A fitted model's guesses for real and hypothetical materials.

crystalline TiAlN$_2$ in contact with HfO$_2$ by ML-r2SCAN meta-GGA (remark: a learned potential made the glass) => unrelaxed work of separation 2.27 J/m²